Approximate values from a learned model for possibly hypothetical materials:

ML-r2SCAN and r2SCAN+rVV10 run on K2PrSbS4 (#8) finished: electronic permittivity = 5.57
ML-HSE06 run on SmBO3 (P-1) finished: electronic permittivity = 3.27